These calculated values have been blurred a little, so none is exact.

For Sc on Ga's site next to Zn on Ga's site in wurtzite GaN (P63mc), the approximate HSE06 binding energy (positive if they attract) (Fermi level at the conduction band's bottom) is 0.1 eV.
Applied to InAs/AlSb on GaSb(110), approximate HSE06 + SOC gives the electron barrier from the first layer into the second as 1.5 eV.
The entry for O as an interstitial at the interface of Ge on Si(111) (1.95×10¹⁴ per cm²) records the approximate r2SCAN segregation energy (from the interior of Si) as 0.00 eV.
What does approximate r2SCAN give for the segregation energy (from the interior of Al0.25Ga0.75As) of an interstitial copper atom at the interface of Al₀.₂₅Ga₀.₇₅As grown on (001)-oriented GaAs (1.56×10¹⁴ per cm²)? -0.1 eV.
With approximate r2SCAN, the segregation energy per defect for a Σ = 3 (112) boundary in molybdenum with oxygen occupying interstice 2 (3-fold cell) is about -1.83 eV.
Going by approximate HSE06, the metastable transition level below conduction band (+2/+1) for Si on In's site next to interstitial H in zinc-blende InP (F-43m) should be about 0.04 eV.
The short answer is that the approximate r2SCAN+rVV10 with HSE06 band edges conduction offset (film less substrate) for P21/m HfSe3(001) on Cmcm Ta3N5(001) is -2.79 eV.
Result for a crystalline Zr₃TiC₄/ZrO₂ stack (remark: a learned potential made the glass; doubtful), approximate r2SCAN with HSE06 band edges level, hole barrier: 3.0 eV.
Turning to monolayer MgCl₂ stacked on monolayer Mo₀.₅W₀.₅S₂ (remark: this method failed a lab check: barrier for holes), the approximate r2SCAN+rVV10 with HSE06 band edges hole barrier from the lower sheet into the upper amounts to 3.18 eV.
The hole barrier from the lower sheet into the upper obtained with approximate r2SCAN+rVV10 with HSE06 band edges for monolayer Bi₂Te₂Se stacked on monolayer MgPSe₃ (remark: this method failed a lab check: barrier for holes) is about -0.77 eV.
The binding energy (positive if they attract) (between neutral defects) obtained with approximate HSE06 for a complex of substitutional molybdenum on the indium site and substitutional fluorine on the oxygen site in cubic indium sesquioxide is about -0.30 eV.
The approximate HSE06 prediction for the migration barrier (in all three dimensions) of interstitial silicon diffusion in zinc(II) sulfide (F4̄3m, #216, zinc-blende, q = 0) (remark: At the highest saddle the closed shell isn't the lowest electronic state) is about 0.44 eV.
In the case of the In₀.₄₃₇₅Al₀.₅₆₂₅As₀.₅₆₂₅P₀.₄₃₇₅/In₀.₆₈₇₅Ga₀.₃₁₂₅As₀.₃₁₂₅P₀.₆₈₇₅ heterojunction (substrate: GaAs(001)), the electron barrier from the first layer into the second from approximate HSE06 + SOC is about -0.33 eV.
If approximate HSE06 + SOC is used for the S impurity occupying Si site 5 in the amorphous Ti₀.₅₀Si₀.₅₀ contact film on Si (sample 6, neighbouring atoms: 6 Ti and 2 Si), the resulting segregation energy from the bulk is -2.5 eV.
Based on approximate r2SCAN+rVV10 with HSE06 band edges, the hole barrier from the lower sheet into the upper for monolayer WSTe stacked on monolayer PbI₂ (remark: this method failed a lab check: barrier for holes) is estimated at about -1.96 eV.
In the case of the In₀.₅Ga₀.₅As/InP(001) heterojunction, the valence band offset (In0.5Ga0.5As less InP) from approximate r2SCAN is 0.42 eV.
